{"compound": "Hf3Pt4", "space_group": "R-3", "method": "ML-DFT-r2SCAN", "ε′(633 nm)": 0.0}
{"compound": "CaMo6Te6", "space_group": "P-6", "method": "ML-r²SCAN+rVV10", "ε′(633 nm)": 18.3}
{"compound": "CdGaSnSb3", "space_group": "R3m, no. 160", "method": "ML-r²SCAN+rVV10", "ε′(633 nm)": 11.3}
{"compound": "Ba3Pd4Ge4", "space_group": "Immm", "method": "ML-DFT-r2SCAN", "ε′(633 nm)": -5.0}
{"compound": "TiNbMo6", "space_group": "P4/mmm, no. 123", "method": "ML-DFT-r2SCAN", "ε′(633 nm)": -3.5}
{"compound": "CoAgP", "space_group": "F-43m", "method": "ML-DFT-r2SCAN", "ε′(633 nm)": -3.4}
{"compound": "ZnGa12CoS4", "space_group": "P21/c, no. 14", "method": "ML-DFT-r2SCAN", "ε′(633 nm)": 8.2}
{"compound": "Pt2Cu9Au", "space_group": "P4/mmm, no. 123", "method": "ML-DFT-r2SCAN", "ε′(633 nm)": -12.3}